## amorphous As<sub>0.15</sub>Se<sub>0.85</sub>
an ML model of a learned potential results
mass per unit volume: 4.13 g/cm³

## ZnNi<sub>2</sub> (P-3, #147), Ni<sub>i</sub> migration, path: the easiest
ML-r2SCAN on a learned potential's paths results
migration energy: 0.31 eV